ML estimates for possibly hypothetical materials (not first-principles results)

compound & symmetry & functional & result \\
\hline
LiP2H7O8 & Pccn & ML-r2SCAN+rVV10 & hole mass 12.2 m_e \\
orthorhombic K2 Li1 O4 V1 & Cmc2$_{1}$, orthorhombic & ML-r2SCAN & hole mass 8.3 m_e \\
monoclinic Na3 Np1 Pb2 Se6 & C2/m, monoclinic & ML-r2SCAN & hole mass 1.43 m_e \\
La6Sn6GeO17 & Pmn21 & ML-r2SCAN+rVV10 & hole mass 1.39 m_e \\
rhombohedral Br6 Cd1 K2 Sn1 & R3, rhombohedral & ML-r2SCAN+rVV10 & hole mass 0.97 m_e \\
cubic Hg1 Mg3 S3 Te1 & I$\bar{4}$3m, cubic & ML-HSE06 with spin-orbit coupling where it matters, averaged at 300 K, over all directions & mean hole mass in HSE06 1.18 mₑ \\
tetragonal Ba3 F13 Na3 Sb2 Se3 & P4/nmm, tetragonal & ML-r2SCAN & hole mass 2.27 m_e \\
monoclinic Cd1 Cl2 H6 Sc2 & P2$_{1}$/c, monoclinic & ML-r2SCAN+rVV10 & hole mass 0.56 m_e \\
tetragonal Ce1 K2 S6 Sc2 & I4/mcm, tetragonal & ML-r2SCAN+rVV10 & hole mass 1.24 m_e \\
monoclinic K$_{2}$Tl(CO$_{3}$)$_{2}$·4H$_{2}$O & P2$_{1}$/c, monoclinic & ML-r2SCAN+U+rVV10 & hole mass 16.2 m_e \\
monoclinic S7 Te1 & P2$_{1}$/c, monoclinic & ML-r2SCAN+rVV10 & hole mass 1.87 m_e \\
monoclinic C$_{14}$H$_{18}$BrF$_{2}$NO$_{3}$ & P2$_{1}$, monoclinic & ML-r2SCAN+rVV10 & hole mass 13.1 m_e \\
Mg8Se7S & C2 & an ML model of a calculation of effective masses (r2SCAN on HSE06's structure, without spin-orbit coupling) & mean hole mass 1.58 mₑ \\
orthorhombic Ag3 Te4 V1 & Pmn2$_{1}$, orthorhombic & ML-r2SCAN+rVV10 & hole mass 0.64 m_e \\
triclinic C$_{15}$H$_{11}$IO & P$\bar{1}$, triclinic & ML-r2SCAN+rVV10 & hole mass 6.6 m_e \\
rhombohedral Al1 F6 Tl1 & R$\bar{3}$, rhombohedral & ML-r2SCAN & hole mass 6.7 m_e \\